* HfSe2 monolayer contacted by MoSi2(110): ML-r2SCAN+rVV10 unrelaxed interfacial cleavage energy 0.74 J/m²
* tetragonal FeZn3S4 (space group I-42m): ML-DFT-r2SCAN static εr 9.1
* tetragonal Ba3PbF8 (space group I4/mmm): ML-GW (G₀W₀@HSE06) estimated Eg 8.94 eV
* amorphous Ge14Te22Se64 (at.%): ML-r2SCAN+D3 (remark: a learned potential made the glass) estimated Eg excluding tail states 1.41 eV